ML-r²SCAN+rVV10 gives C2/m Al2O3(100) on Cmcm YBO3(100) (remark: this method failed a lab check) a work of separation of 1.1 J/m². ML-r²SCAN+rVV10 gives P63/mmc Mg(0001) on P4/nmm PbBrF(001) (remark: this method failed a lab check) a work of separation of 0.3 J/m².